Estimates from a network trained on simulations for possibly hypothetical materials:

1. TiCuGe2 (titanium copper germanide) (P4/nmm, tetragonal): ML-r2SCAN smallest eigenvalue of the unscreened plasma frequency tensor 3.54 eV
2. AuCu3O2 (gold copper oxide) (R-3m, rhombohedral): ML-r2SCAN estimated change in the smallest direct energy gap per unit volumetric strain -0.63 eV
3. NaInIF (R3m): ML-r²SCAN+rVV10 shifted to the HSE06 gap direct optical absorption onset E_onset at 1 μm⁻¹ 2.99 eV
4. Sr2Ga4IrRuRh4 (P3m1): ML-r2SCAN lowest plasmon energy 13.2 eV
5. MgSr3Ti4O12 (magnesium strontium titanium oxide) (I4mm, tetragonal), hydrogen interstitial defect: ML-r²SCAN, against HSE06's band edges energy separation between the deepest defect level and the nearest band edge 0.289 eV
6. GaOBr (gallium oxybromide) (Pmmn, orthorhombic), for T = 300 K: ML-r²SCAN+rVV10 percent 4-phonon contribution to τ⁻¹ of heat-carrying phonons 12.1
7. HfNiCuZn intermetallic (R-3m, rhombohedral): ML-r2SCAN elastic constant C44 36.1 GPa
8. Ta3SI4Br3 (P3m1, trigonal): ML-r²SCAN+rVV10 m*_DOS (electrons) 3.9 m₀